These calculated values have been blurred a little, so none is exact

Q: What does approximate HSE give for Hf_Zr–V_O in m-zirconia?
A: The binding energy of the complex for Hf_Zr^{×} + V_O^{×} -> (Hf_Zr-V_O)^{×} (positive if bound) is -0.31 eV.

Q: What does approximate HSE give for Au_i migration in zinc-blende ZnTe (1- charge state)?
A: The E_m (3D) is 0.55 eV.

Task: estimate the approximate HSE result for Sn_Hf–Ta_Hf in m-hafnium oxide.
Answer: (-1/+1) defect level above the top of the valence band 4.48 eV

Q: What does approximate HSE give for As_Si–V_Si in zinc-blende SiGe (long-range-ordered alloy) (remark: As_Si–v_Si(-1) can rearrange into a lower defect)?
A: The binding energy of the complex for As_Si^{•} + V_Si′′ -> (As_Si-V_Si)′ (positive if bound) is 0.76 eV.

Q: What does approximate HSE give for O on As's site next to Te on As's site in zinc-blende GaAs (space group F-43m) (remark: the host may rearrange around O_As–Te_As(0))?
A: The (0/+2) defect level above the top of the valence band is 0.67 eV.

Q: What does approximate HSE give for Ca_Al–V_Al in alpha-alumina (remark: Ca_Al–v_Al(-4) may not be converged; Ca_Al–v_Al can rearrange into a lower defect)?
A: The (-4/-3) defect level above the top of the valence band is 3.35 eV.

Q: What does approximate HSE give for F_O–V_O in α-quartz germanium dioxide (space group P3_121)?
A: The binding energy of the complex for F_O′ + V_O^{×} -> (F_O-V_O)′ (positive if bound) is 0.52 eV.

Task: estimate the approximate HSE result for Ga on Al's site next to Ti on Al's site in wurtzite AlN (space group P63mc).
Answer: binding energy of the complex for Ga_Al^{×} + Ti_Al^{×} -> (Ga_Al-Ti_Al)^{×} (positive if bound) -0.14 eV